Estimates, from a fitted model

# ML-estimated band gap [eV]; ML-estimated Debye temperature [K]; ML-estimated room-temperature thermal conductivity [W/(m K)]; ML-estimated compression modulus [gigapascals]; ML-estimated melting point T_m [kelvins]
Mg1.9Zn0.1Al2Se5 | 3.2 261 2.8 45.8 1361
AuTlSe3 | 1.1 141 0.69 26.7 779
GaAs0.87Te0.13 (space group F-43m) | 1.3 318 9 71 1372
CsGaBr4 | 4.7 115 0.49 10.2 618
Ca1.8Mg1.2Mn2O7 (space group Cmc21) | 1.5 614 2.6 161 1791
NaCuSe4 | 1.3 189 1.0 27.3 693
Nd6In32S21 | 0.8 213 4.8 48.3 1079
V2Pd3S8 | 1.3 193 4.1 19.6 938